W3O (#86) by ML-r2SCAN → bulk modulus 293 GPa
Au6NbS8 (#97), neutral missing S atom, S-rich by ML-r2SCAN → formation energy 1.1 eV
1L-Sb2Te3 contacted by IrO2(110) by ML-r²SCAN+rVV10 → unrelaxed work of separation 1.4 J/m²
HfY gate on SiO2 by ML-r2SCAN (remark: a learned potential made the glass; this method failed a lab check) → effective work function 3.2 eV